* La2HfMnO6 (R-3), (10-14) surface: ML-r²SCAN IP 4.41 eV
* Li24Ge7Te (Imm2): ML-r²SCAN shear modulus 27.5 GPa
* amorphous ZrO<sub>2</sub>–WZr interface: ML-r²SCAN (remark: a learned potential made the glass; this method failed a lab check) effective workfunction Φ<sub>eff</sub> 3.73 eV
* ordered W<sub>0.5</sub>Mo<sub>0.5</sub>SeS (P-6m2), Tc on the W site: ML-DD-RSH-CAM (remark: further charges may be stable) (0/-) charge transition level above the VBM 1.29 eV
* Ca<sub>17</sub>V<sub>6</sub>O<sub>32</sub> (R-3m), (01-12)-oriented surface: ML-r²SCAN IP 4.52 eV
* amorphous ZrO<sub>2</sub>–Be<sub>3</sub>Sc interface: ML-r²SCAN (remark: a learned potential made the glass) work per unit area to separate the interface without relaxation 3.89 J/m²
* amorphous SiO2/HfO2 with an oxide layer of 75% Ba and 25% La: ML-r²SCAN (remark: a learned potential made the glass; this method failed a lab check; the HfO2 is largely crystalline) change in threshold voltage -1.213 V
* tetragonal TiAl<sub>3</sub>(101) on top of cubic NaCl(100): ML-r2SCAN+rVV10 (remark: this method failed a lab check) W<sub>sep</sub> 0.37 J/m²
* RbSnVO4 (Pna21): ML-r²SCAN effective mass of holes 3.09 mₑ
* Pd13Al3 (Amm2), (100) surface: ML-RPBE ΔE_H (RPBE) -0.32 eV
* Zr<sub>6</sub>RuIr (I4/mmm), Ru_Zr–Zr_Ru double antisite, charge: 0: ML-r²SCAN close anti-site pair energy 1.46 eV
* NaPbB<sub>5</sub>O<sub>9</sub> (P2<sub>1</sub>/c), Al on the B site, in the growth that favours it most: ML-r2SCAN with HSE06 band edges (remark: further charges may be stable) midgap formation energy 0.82 eV
* ZnSnP2 (I-42d): ML-r2SCAN, quasi-harmonic to first order direction-averaged linear expansion coefficient α<sub>L</sub>(300 K) computed with the r2SCAN functional 6.1 10⁻⁶/K
* junction between BiSc<sub>0.5</sub>Lu<sub>0.5</sub>O<sub>3</sub> and PbTiO<sub>3</sub> grown on BaTi<sub>0.75</sub>Ge<sub>0.25</sub>O<sub>3</sub>(001): an ML model of a dielectric-dependent hybrid+SOC (remark: this method failed a lab check) conduction band offset (PbTiO<sub>3</sub> relative to BiSc<sub>0.5</sub>Lu<sub>0.5</sub>O<sub>3</sub>) -1.01 eV
* BaGdCSeS<sub>2</sub> (P-1): ML-r2SCAN+rVV10 electron effective mass 1.92 mₑ
* AgSiSO3F3 (R-3), (10-10) surface, from the bulk band edges: ML-HSE06 IP 8.19 eV
* Na<sub>2</sub>YIrO<sub>6</sub> (P2<sub>1</sub>/c), Na vacancy diffusion, path: the easiest: ML-r2SCAN on a learned potential's paths migration barrier 1.03 eV
* K<sub>6</sub>Na<sub>3</sub>GaSb<sub>4</sub> (P6<sub>3</sub>/mmc), interstitial Ni atom, in the growth that favours it most: ML-r2SCAN+rVV10 with HSE06 band edges (remark: further charges may be stable) midgap formation energy 1.37 eV
* Zn<sub>2</sub>TiO<sub>4</sub> (R-3), (21-31)-oriented surface: ML-PBEsol IP 6.50 eV
* B<sub>2</sub>O<sub>3</sub>-Al<sub>2</sub>O<sub>3</sub>-La<sub>2</sub>O<sub>3</sub> glass (46 mol% Al<sub>2</sub>O<sub>3</sub> and 6 mol% La<sub>2</sub>O<sub>3</sub>, balance B<sub>2</sub>O<sub>3</sub>): ML-r2SCAN+rVV10 (remark: a learned potential made the glass) Young's modulus 83 GPa
* Sc<sub>2</sub>NiSi (P2<sub>1</sub>/m): ML-r²SCAN room-temperature resistivity 58 uOhm cm
* I4/mcm Ir3Si(101) on Immm Na2PtO2(001): ML-r2SCAN+rVV10 (remark: this method failed a lab check) W<sub>sep</sub> 1.01 J/m²
* Y<sub>2</sub>SrSnO<sub>6</sub> (R3): ML-r²SCAN high-frequency relative permittivity 3.73
* SiO<sub>2</sub>-Al<sub>2</sub>O<sub>3</sub>-La<sub>2</sub>O<sub>3</sub> glass (20.1 mol% Al<sub>2</sub>O<sub>3</sub> and 18.8 mol% La<sub>2</sub>O<sub>3</sub>, balance SiO<sub>2</sub>): ML-HSE06 (remark: a learned potential made the glass) estimated energy gap including band tails 5.66 eV